Ca₄Mn₂Te₂SeI₆ [P2₁/m] / ML-HSE06 / predicted band gap 2.98 eV
Ga2GeSi2Te3 [P-3m1] / ML-HSE06 / predicted band gap 0.69 eV
Rb₂NiNp₃O₁₂ [C2/m] / ML-HSE06 / predicted band gap 2.57 eV
La2CuPuO6 [C2/m] / ML-HSE06 / predicted band gap 2.51 eV
aluminum trichloride [C2/m] / ML-HSE06 / predicted band gap 6.55 eV
Cd₄TeSe₃ [P-43m] / ML-HSE06 / predicted band gap 1.39 eV
LuHfTaN₄ [Pnma] / ML-HSE06 / predicted band gap 1.64 eV
Al₂Si₅C₅P₂ [R3m] / ML-DD-r2SCANH / predicted band gap 2.01 eV
TiGe₃O₈ [Cmmm] / ML-G0W0 with spin-orbit coupling / predicted band gap 3.98 eV
Ga2C4As2N2H16Se7 [C2/c] / ML-HSE06 / predicted band gap 3.02 eV
Ba₂CeAg₅S₆ [C2/m] / ML-DD-RSH-CAM with spin-orbit coupling / predicted band gap 2.85 eV
Ca₁₄Zn₇In₂Pt₇O₄₃ [C2] / ML-HSE06 / predicted band gap 0.04 eV
K₃Ga₂(NH₃)(NH₂)F₈ [P1] / ML-HSE06 / predicted band gap 6.48 eV
NbGaTe₃ [P2₁/m] / ML-HSE06 / predicted band gap 0.00 eV
GdMg3S3O12 [Pmmn] / ML-HSE06 / predicted band gap 2.62 eV
CdIn₂SnN₄ [Pmn2₁] / ML-GW (G0W0@HSE06) / predicted band gap 0.94 eV